A fitted model's guesses for known or invented materials (not calculations):

ML-r2SCAN+rVV10 gives I4/mmm ZrH2(101) on Pmn21 AgCd2GaS4(100) (remark: this method failed a lab check) a separation work of 1.17 J/m². ML-r2SCAN+rVV10 gives tetragonal CuBSe₂(110) with a cubic Nb₃Ge(110) overlayer (remark: this method failed a lab check) a separation work of 2.94 J/m². ML-r2SCAN+rVV10 predicts that orthorhombic Sr₂Sn(001) with a cubic Mo(110) overlayer (remark: this method failed a lab check) has a separation work of 1.92 J/m². ML-r2SCAN+rVV10 gives triclinic HfZrO₄(110) [baddeleyite (110)] with a hexagonal Nb₂GaC(0001) overlayer (remark: this method failed a lab check) a separation work of 2.08 J/m².